Formula & Symmetry & Method & Intensity reflection coefficient at 450 nm [%] \\
\hline
Mg$_{3}$Ag$_{11}$ & Immm & ML-r2SCAN & 75.2 \\
SrMnCoAs$_{2}$ & I$\bar{4}$m2 & ML-r2SCAN & 35.5 \\
Ba$_{2}$NiZn$_{4}$ & I4/mmm & ML-r2SCAN & 45.4 \\
tetragonal Ag$_2$TaTi & P4/mmm & ML-r2SCAN & 50.9 \\
Nb$_{2}$VPd & P4$_{2}$/mmc & ML-r2SCAN & 61.9 \\
Mn2SiB2 & Cmmm & ML-r2SCAN & 46.6 \\
MnFe$_{3}$Pd$_{4}$ & P4/mmm & ML-r2SCAN & 56.5 \\
ThSc$_{6}$Mn$_{3}$Ge$_{2}$ & P$\bar{6}$2m & ML-r2SCAN & 47.1 \\
Sm$_{2}$CoOsSi$_{2}$ & P$\bar{4}$m2 & ML-r2SCAN & 40.8 \\
CoZnGe$_{2}$ & Cmcm & ML-r2SCAN & 53.5 \\
Ba$_{4}$Zn$_{3}$In$_{4}$CoIr$_{4}$ & R3m & ML-r2SCAN & 47.8 \\
Ca$_{2}$NiGa$_{3}$ & Cm & ML-r2SCAN & 54.0 \\
Sc$_{3}$PTe$_{3}$ & P2$_{1}$/m & ML-r2SCAN+rVV10 & 37.0 \\
Hf3Ca3AlSb2 & P-62m & ML-r2SCAN & 41.2 \\
BaRh$_{2}$InGa & P4/nmm & ML-r2SCAN & 54.7 \\
SrPaAu$_{2}$Ge$_{2}$ & Cm & ML-r2SCAN & 47.1 \\
ScCoAlGa & F$\bar{4}$3m & ML-r2SCAN & 47.3 \\
TaRuPtGa & F-43m & ML-r2SCAN & 52.8 \\
LaMgAl3 & P4/mmm & ML-r2SCAN & 62.3 \\
Cr$_{6}$CS$_{2}$ & P2$_{1}$/c & ML-r2SCAN & 49.1 \\
Tb$_{5}$CoSb$_{2}$ & Pnma & ML-r2SCAN & 40.0 \\
K$_{2}$Ba$_{3}$Ag$_{18}$ & P6/mmm & ML-r2SCAN+rVV10 & 64.8 \\
Mg$_{6}$Pd$_{2}$Rh & P$\bar{3}$m1 & ML-r2SCAN & 57.4 \\
HfFe$_{12}$Pd$_{14}$ & C2/m & ML-r2SCAN & 56.0 \\
Ca$_{3}$MgIn & Cmcm & ML-r2SCAN & 51.3 \\
Y$_{2}$B$_{3}$Sb & Pmm2 & ML-r2SCAN & 41.8 \\
ZnPtGe$_{2}$ & R3m & ML-r2SCAN & 53.3 \\
ordered ScTe$_{0.8}$S$_{0.2}$ & Immm & ML-r2SCAN & 22.1 \\
Y$_{2}$Be$_{9}$Ge & P4/mmm & ML-r2SCAN & 47.2 \\
ScAgPt$_{2}$Ga$_{2}$ & P$\bar{4}$2m & ML-r2SCAN & 46.2 \\
Y3Zr7Ir4 & C2/m & ML-r2SCAN & 46.1 \\
Cu$_{3}$Sb$_{2}$Pd$_{8}$Au$_{3}$ & Cm & ML-r2SCAN & 52.4 \\